Crystal; Symmetry; System; Method; Remark; Result
amorphous silicon germanium oxynitride (Ge/(Si+Ge) = 0.24, N/(N+O) = 0.2); -; -; ML-r2SCAN+rVV10; a learned potential made the glass; gravimetric density 2.83 g cm⁻³
YRu2Zn3; P6/mmm; -; ML-r2SCAN; -; bulk modulus K 136 GPa
Bi2Se3 monolayer on a Ta2Se electrode; -; -; ML-r2SCAN+rVV10; -; work of adhesion W_adh for rigid separation 0.33 J/m²
BaCr2O4; Pmmn; at 300 K; ML-r2SCAN+U; -; isotopically pure κph 15.3 W m⁻¹ K⁻¹
a-Se0.89Sb0.11; -; -; ML-HSE06; a learned potential made the glass; predicted band gap excluding tail states 1.83 eV
Na2ZnNb4O8; R-3m; -; ML-HSE06; -; predicted Eg 2.13 eV
Ca2TmSbO6; P21/c; -; ML-r2SCAN; -; CBM effective mass 0.56 m₀
Ca7Y4Te9Se4; Amm2; -; ML-r2SCAN+rVV10; -; hole mass 0.53 m₀
RbCd2AuI4Br3; P-1; -; ML-r2SCAN+rVV10; -; CBM effective mass 3.9 m₀
β-Al0.75In0.5Ga0.75O3–β-AlIn0.25Ga0.75O3 heterointerface, strained to β-Al1.5Ga0.5O3 (−201); -; -; an ML model of a dielectric-dependent hybrid with spin–orbit coupling; this method failed a lab check; CBO (β-AlIn0.25Ga0.75O3 relative to β-Al0.75In0.5Ga0.75O3) 0.55 eV
NiAs on 6H-SiC(0001); -; -; ML-r2SCAN; -; interface energy 1.51 J/m²
bilayer Mg(OH)2; -; -; ML-r2SCAN+rVV10; this method failed a lab check; reversible work of separation per unit interface area 0.553 J/m²
KAl2As2; C2/m; -; ML-r2SCAN+rVV10; -; shear elastic modulus 21.6 GPa
VSn2 on AlGaN2(000-1); -; -; ML-r2SCAN; -; interface energy 1.55 J/m²
Sc4Sn2Sb3Rh15; R3m; -; ML-r2SCAN; -; intraband plasma frequency 2.26 eV
C8H10K2O10; P21/c; (011) surface; ML-RPBE; -; H adsorption energy (RPBE) 0.97 eV
NaCa14In10Si7Pd2; P31m; -; ML-r2SCAN; -; predicted Eg 0.00 eV
Ag2CuF8; P21/c; -; ML-r2SCAN; -; hole mass 7.7 m₀
NaTl9Si3Te11; P-1; at 300 K; ML-r2SCAN+rVV10; -; isotopically pure κph 0.240 W m⁻¹ K⁻¹
KAcCdTe3; Cmcm; (010) surface; ML-r2SCAN+rVV10; -; E_vac − E_VBM 3.95 eV
Sr3SnO (110) [Pm-3m] on top of SrV2O6 (100) [Pnma]; -; -; ML-r2SCAN+rVV10; this method failed a lab check; work of separation (WoS) 1.76 J/m²
CoSnNbO6; R-3; -; ML-HSE06; -; static relative permittivity 20.7
K5NaBr6; C2/m; -; ML-r2SCAN+rVV10; -; predicted Eg 5.04 eV
a-Si0.41C0.36Cu0.23 (mass density 2.847 g cm⁻³); -; -; ML-r2SCAN+rVV10; a learned potential made the glass; formation energy per atom (E_form) 0.20 eV atom⁻¹
Mg2Fe5GaB2; P4/mbm; neutral Mg monovacancy (VMg), Mg-rich; ML-r2SCAN; -; E_f 1.69 eV
BaCu4S3 (011) [Cmcm] on a Ba2PbSe4 (110) [I4/mmm] substrate; -; -; ML-r2SCAN+rVV10 with HSE06 band edges; -; VBO (BaCu4S3 relative to Ba2PbSe4) 0.40 eV
Os(0001) on BaO-ended BaSnO3(001) (cubic perovskite structure); -; -; ML-r2SCAN+rVV10; this method failed a lab check; interfacial cleavage energy 0.75 J/m²
SrAl4B2O10; Cc; -; ML-HSE06 with spin-orbit coupling where it matters, over all directions; -; CBM effective mass 0.48 m₀
Hg5BeO6; C2/m; Hg monovacancy (VHg), in the growth that favours it most; ML-r2SCAN with HSE06 band edges; further charges may be stable; formation energy ΔEf with the Fermi level at the center of the bandgap 2.47 eV
Zr3CaBi7; Pnma; (001) surface; ML-RPBE; -; H adsorption energy (RPBE) -0.03 eV
Lu9Ti2Ga3CN3; Pm-3m; -; ML-PBEsol; -; shear elastic modulus 84 GPa
GaTe monolayer on a PdBi2 electrode; -; -; ML-r2SCAN+rVV10; -; work of adhesion W_adh for rigid separation 0.27 J/m²